Surrogate-model predictions

Task: estimate the estimated r2SCAN+rVV10 result for TaSb2 (10-1) grown on Ra (110).
Answer: work of separation 1.4 J/m²

Q: What does estimated r2SCAN+rVV10 give for P6/mmm TaB2(0001) on Pbam Ru5Si3(010)?
A: The work of separation is 5.5 J/m².

Q: What does estimated r2SCAN+rVV10 give for TaN-ended Ta2N (10−11) covered by Bi (0001) (remark: this method has passed no lab check, and failed one on pairs that react)?
A: The work of separation is 1.3 J/m².

Q: What does estimated r2SCAN+rVV10 give for Re(0001) on YAlO3(100) (orthorhombic perovskite structure) (remark: this method failed a lab check: a work of adhesion's change between two substrates)?
A: The work of separation is 1.6 J/m².

Q: What does estimated r2SCAN+rVV10 give for Pbcn CaB2O4(001) on C2/m SrBi2O4(100)?
A: The work of separation is 0.3 J/m².

Q: What does estimated r2SCAN+rVV10 give for Y4C5 (110) grown on SrMg2As2 (0001) (remark: this method failed a lab check: work of separation)?
A: The work of separation is 1.1 J/m².

Q: What does estimated r2SCAN+rVV10 give for AlN (10−10) covered by Re (0001) (remark: this method failed its lab check)?
A: The work of separation is 2.8 J/m².

Task: estimate the estimated r2SCAN+rVV10 result for PtAl (111) grown on TiTc (111).
Answer: work of separation 4.8 J/m²

Q: What does estimated r2SCAN+rVV10 give for NbP (101) grown on RbDyO2 (0001) (remark: this method failed a lab check: work of separation)?
A: The work of separation is 0.6 J/m².

Task: estimate the estimated r2SCAN+rVV10 result for hexagonal NbN (10-10) grown on PtGe (011).
Answer: work of separation 1.2 J/m²

Q: What does estimated r2SCAN+rVV10 give for ThP (100) grown on Fe2B (101)?
A: The work of separation is 2.7 J/m².

Task: estimate the estimated r2SCAN+rVV10 result for MgCu2 (100) grown on Zr3GeO8 (001) (remark: this method failed a lab check: work of separation).
Answer: work of separation 1.7 J/m²

Q: What does estimated r2SCAN+rVV10 give for PrB6 (111) grown on Ag (111)?
A: The work of separation is 1.6 J/m².

Q: What does estimated r2SCAN+rVV10 give for Na (100) grown on Sm2O2S (01-11) (remark: this method failed a lab check: work of separation)?
A: The work of separation is 0.5 J/m².

Task: estimate the estimated r2SCAN+rVV10 result for ZrAl3 (001) grown on tetragonal YSi2 (001).
Answer: work of separation 3.2 J/m²

Q: What does estimated r2SCAN+rVV10 give for TiW (110) [bcc (110)] grown on AgTcO4 (001) (remark: this method failed a lab check: work of separation)?
A: The work of separation is 4 J/m².

Q: What does estimated r2SCAN+rVV10 give for Cmcm BaPd(010) on Cmcm SrSn(001)?
A: The work of separation is 0.9 J/m².

Q: What does estimated r2SCAN+rVV10 give for SrSb2O6 (10-11) grown on Y3GaO6 (110)?
A: The work of separation is 1.3 J/m².

Q: What does estimated r2SCAN+rVV10 give for CdBr2 (0001) [4H polytype] grown on Ag2BaS2 (0001)?
A: The work of separation is 0.4 J/m².

Q: What does estimated r2SCAN+rVV10 give for HfB2 (10-11) grown on SiGe (110) (remark: this method failed a lab check: work of separation)?
A: The work of separation is 2.6 J/m².

Task: estimate the estimated r2SCAN+rVV10 result for WB2 (0001) grown on tetragonal ZrO2 (001) (remark: this method failed a lab check: work of separation).
Answer: work of separation 2.5 J/m²

Task: estimate the estimated r2SCAN+rVV10 result for Fm-3m Ir2P(110) on P63/mcm Zr5Ge3(10-10).
Answer: work of separation 4.5 J/m²

Task: estimate the estimated r2SCAN+rVV10 result for P-6m2 WC(10-11) on P63/mmc SrAgP(0001) (remark: this method failed a lab check: work of separation).
Answer: work of separation 2.2 J/m²

Task: estimate the estimated r2SCAN+rVV10 result for Sb (0001) grown on Y3TaO7 (110) (remark: this method failed a lab check: work of separation).
Answer: work of separation 0.4 J/m²